Output of a DFT surrogate for known or invented materials (not calculations).

[ML-r2SCAN] amorphous La56Cu44 oxide (remark: a learned potential made the glass): low-frequency dielectric constant = 21
[ML-r2SCAN] non-crystalline Te0.56Bi0.25W0.19Ox (remark: a learned potential made the glass): low-frequency dielectric constant = 24
[ML-r2SCAN] non-crystalline Hf0.69Zr0.13Y0.1Ti0.08Ox (remark: a learned potential made the glass): low-frequency dielectric constant = 20
[ML-r2SCAN] non-crystalline zirconium silicon magnesium hafnium oxynitride (Zr0.26Si0.26Mg0.25Hf0.23O1.5N0.167) (remark: a learned potential made the glass): low-frequency dielectric constant = 14
[ML-r2SCAN] non-crystalline lanthanum bismuth boron oxide (Bi/(La+Bi+B) = 0.15, B/(La+Bi+B) = 0.05) (remark: a learned potential made the glass): low-frequency dielectric constant = 25
[ML-r2SCAN] non-crystalline Ta0.69Si0.19Ti0.12Ox (remark: a learned potential made the glass): low-frequency dielectric constant = 15
[ML-r2SCAN] non-crystalline Se0.47Sb0.45Ge0.08 (remark: a learned potential made the glass): low-frequency dielectric constant = 28
[ML-r2SCAN] amorphous Mo61Al23La16 oxide (remark: a learned potential made the glass): low-frequency dielectric constant = 12
[ML-r2SCAN] non-crystalline aluminum tungsten boron oxynitride (Al0.44W0.43B0.13O0.679N0.977) (remark: a learned potential made the glass): low-frequency dielectric constant = 13
[ML-r2SCAN] non-crystalline Hf0.9Pb0.1Ox (remark: a learned potential made the glass): low-frequency dielectric constant = 20
[ML-r2SCAN] non-crystalline Ge0.46Se0.36In0.18 (remark: a learned potential made the glass): low-frequency dielectric constant = 26
[ML-r2SCAN] amorphous Ta74Ge20Ga6 oxide (remark: a learned potential made the glass): low-frequency dielectric constant = 15